Output of a DFT surrogate for real and hypothetical materials (not simulated directly).

[ML-r²SCAN+rVV10] B2O3 (P3121): ε(0) = 4.9
[ML-r²SCAN and HSE06] strontium copper fluoride (SrCuF6) (P-1): ε(0) = 10
[ML-r²SCAN] Sc2Si2O7 (P21/m): ε(0) = 11
[ML-r²SCAN] BiMgSbO6 (Fddd): ε(0) = 12
[ML-HSE06] GdLuScAlO6 (P21): ε(0) = 20
[ML-r²SCAN+U and HSE06] FeSb2Se4 (Cm): ε(0) = 48
[ML-r²SCAN and r²SCAN+rVV10] LuY3S6 (P21/m): ε(0) = 15
[ML-HSE06] ordered Rb0.5Li1.5SO4 (Pc): ε(0) = 5.9